Surrogate-model predictions

[ML-predicted HSE06] rutile SnO2, Ni interstitial immediately neighbouring substitutional Sr on the Sn site: association energy for Sr_Sn(0) + Ni_i(+2) → Sr_Sn–Ni_i(+2) = 1.66 eV